Machine-learning estimates, not calculations

- monoclinic ZrO2 in P21/c, Ga_O substitution paired with S substituting for O: ML-predicted HSE06 (remark: shallow levels aren't counted) transition level above valence band (+1/0) 3.11 eV
- beta-Ga2O3 in C2/m, complex of Mo replacing a Ga atom and a Sb atom occupying a Ga site: ML-predicted HSE06 (remark: shallow levels aren't counted) location of ε(+2/+1) above the valence band edge 3.33 eV
- α-quartz SiO2 in P3221, nearest-neighbor pair of Zr replacing a Si atom and a Sc atom occupying a Si site: ML-estimated HSE06 (remark: shallow levels aren't counted) transition level above valence band (0/-1) 1.9 eV
- wurtzite AlN in P63mc, iron at an aluminum site next to hafnium on the aluminum site: estimated HSE06 (remark: shallow levels aren't counted) transition level for +1/0 relative to the VBM 2.62 eV
- HfO2 in Pca21, nearest-neighbour configuration of Al on the Hf sublattice and interstitial Mn: estimated HSE06 (remark: shallow levels aren't counted) ε(-3/-4) − E_V 5.87 eV
- 4H-SiC, Si_C substitutional defect with the C vacancy as its nearest neighbour: ML-HSE06 (remark: shallow levels aren't counted) thermodynamic +1/0 level above the valence band 1.52 eV